Neural-network predictions for known or invented materials (not calculations).

With ML-r2SCAN with HSE06's shift, we obtain for glassy 70.5SnO₂·8.1Ga₂O₃·7.5In₂O₃·13.9ZnO (remark: a learned potential made the glass; this method failed a lab check) an estimated Tauc band gap of 2.26 eV.
Calculations on AlIr₅Mg₂Si₂(210) surface (P4/mbm) with ML-RPBE yield an adsorption energy of OH calculated with the RPBE functional of -0.76 eV.
Calculations on Cu₈Zn₂Y₈TeS₁₁(001) surface (I4/mmm) with ML-DFT-r2SCAN yield a COOH adsorption energy (r2SCAN) of -0.74 eV.
Calculations on Al0.9375Ga0.0625Sb/InAs on GaSb(110) with ML-HSE06 with spin–orbit coupling (remark: this method failed a lab check) yield a barrier height for electrons going from Al₀.₉₃₇₅Ga₀.₀₆₂₅Sb to InAs of -1.42 eV.
Calculations on Ag₁₄PtCr (Amm2) with ML-DFT-r2SCAN yield a Drude plasma energy ħΩ_p of 5.49 eV.
With ML-r2SCAN+rVV10, we obtain for amorphous Ge31S42Si21Se6 (remark: a learned potential made the glass) a formation energy of -0.31 eV atom⁻¹.
With ML-r2SCAN+rVV10 with HSE06 band edges, we obtain for ML molybdenum ditelluride supported on Nb₂CS₂ (remark: this method failed a lab check) a φBn of 1.39 eV.
Calculations on SrMg₂Sb₂(0001) (P-3m1) grown on InGaP₂(100) (P-4m2) [zincblende (110)] with ML-r2SCAN+rVV10 with HSE06 band edges yield a barrier height for holes going from SrMg₂Sb₂ to InGaP₂ of 0.30 eV.
With ML-DFT-r2SCAN, we obtain for a largely disordered HfRe/a-HfO₂ gate stack, with 4.5 interfacial O atoms per nm² (remark: a learned potential made the glass) an unrelaxed work of separation of 4.14 J/m².
With ML-r2SCAN+D3, we obtain for Co₁₅Zn₈LuS₃₂ (R3m) a bulk modulus K of 114 GPa.
Calculations on Mo₃SeF₂₄ (Fm-3m) with ML-DFT-r2SCAN (remark: without LO-TO splitting) yield a maximum zone-center phonon frequency (no LO-TO splitting) of 854 1/cm.
Calculations on the junction between GeSn (Sn content 3.125%) and Si₀.₄₆₈₇₅Ge₀.₄₀₆₂₅Sn₀.₁₂₅, (001) orientation, at the in-plane lattice constant of GaAs with ML-HSE06 with spin–orbit coupling (remark: this method failed a lab check) yield a barrier height for electrons going from Ge₀.₉₆₈₇₅Sn₀.₀₃₁₂₅ to Si₀.₄₆₈₇₅Ge₀.₄₀₆₂₅Sn₀.₁₂₅ of -0.06 eV.